Estimates for ideal, clean interfaces

Q: What does estimated r2SCAN+rVV10 give for the Ca₃BiN (110)/copper tantalum telluride (110) interface?
A: The separation work is 0.9 J/m².

Q: What does estimated r2SCAN+rVV10 give for Pnma Co2Si(100) on P4/mmm CuAu(101)?
A: The separation work is 3.1 J/m².

Q: What does estimated r2SCAN+rVV10 give for Fm-3m LaS(100) on I-42d AgGaS2(101) (remark: this method failed a lab check: work of separation)?
A: The separation work is 1.5 J/m².

Task: estimate the estimated r2SCAN+rVV10 result for the Nb₆C₅ (111̄)/iron platinum (001) interface.
Answer: separation work 3.8 J/m²

Q: What does estimated r2SCAN+rVV10 give for the rhenium (0001)/CaMg₂Sb₂ (101̄1) interface (remark: this method failed a lab check: work of separation)?
A: The separation work is 1.8 J/m².

Task: estimate the estimated r2SCAN+rVV10 result for the ThGe (100)/TaRuSb (110) interface (remark: this method failed a lab check: work of separation).
Answer: separation work 2.3 J/m²

Q: What does estimated r2SCAN+rVV10 give for the YIr₂ (111)/nickel chloride (0001) interface (remark: this method failed a lab check: work of separation)?
A: The separation work is 0.8 J/m².

Q: What does estimated r2SCAN+rVV10 give for C2/m Nb2Se(001) on Pnma GeS(100) (remark: this method failed a lab check: work of separation)?
A: The separation work is 0.6 J/m².

Q: What does estimated r2SCAN+rVV10 give for the TaRu (101)/cubic carbon (110) interface (remark: this method failed a lab check: work of separation)?
A: The separation work is 5.2 J/m².

Task: estimate the estimated r2SCAN+rVV10 result for the Ba₄As₂O (001)/rubidium hexachlorotellurate (100) interface.
Answer: separation work 0.3 J/m²

Task: estimate the estimated r2SCAN+rVV10 result for Fd-3m YRh2(100) on Fd-3m Bi2Ru2O7(100).
Answer: separation work 4.7 J/m²

Task: estimate the estimated r2SCAN+rVV10 result for the Zr₃Te (100)/BaCu₂O₂ (001) interface (remark: this method failed a lab check: work of separation).
Answer: separation work 2.6 J/m²

Q: What does estimated r2SCAN+rVV10 give for the ZrW₂ (100)/Cu₆Sn₅ (001) interface?
A: The separation work is 3.9 J/m².

Q: What does estimated r2SCAN+rVV10 give for the Ta₃B₂ (100)/InGaSb₂ (112) [zincblende (110)] interface (remark: this method failed a lab check: work of separation)?
A: The separation work is 2 J/m².

Task: estimate the estimated r2SCAN+rVV10 result for Pbcn W2C(101) on Pnma TiB(001).
Answer: separation work 5.3 J/m²

Task: estimate the estimated r2SCAN+rVV10 result for the tantalum hemicarbide (011̄1)/LaMg (110) interface.
Answer: separation work 2.6 J/m²